Estimated by a model fitted to DFT

1. Pm-3m ScPt(110) on I41/amd Mo2N(001): ML-estimated r²SCAN+rVV10 work of separation (WoS) 2.86 J/m²
2. Pm-3m YB6(111) on R-3c IrF3(0001): ML-estimated r²SCAN+rVV10 (remark: this method failed a lab check: work of separation) work of separation (WoS) 3.02 J/m²
3. PbCl₂ (001) with a PdTe (101̄1) overlayer: ML-estimated r²SCAN+rVV10 (remark: this method failed a lab check: work of separation) work of separation (WoS) 0.39 J/m²
4. Cr (110)/S-terminated Ti₂SC (0001): ML-estimated r²SCAN+rVV10 (remark: this method has passed no lab check, and failed one on pairs that react) interfacial cleavage energy 2.77 J/m²